Calculated results with some random noise added

{"formula": "monoclinic Ga2O3", "case": "nearest-neighbour configuration of interstitial H and In on the Ga sublattice", "xc": "approximate HSE06", "binding energy evaluated at the host's own trapped hole's level [eV]": 0.41}
{"formula": "α-Al2O3", "case": "Y_Al-Zr_Al pair", "xc": "approximate HSE06", "binding energy with the Fermi level at mid-gap [eV]": 0.44}
{"formula": "w-AlN", "case": "Ca_Al-Li_Al complex", "xc": "approximate HSE06", "energy released by the reaction Ca_Al(-1) + Li_Al(-1) → Ca_Al–Li_Al(-2) [eV]": 0.09}
{"formula": "3C-SiC", "case": "0 state of N atom at an interstitial site, unpaired electrons: 1", "xc": "approximate r2SCAN", "migration energy (in all three dimensions) [eV]": 2.08}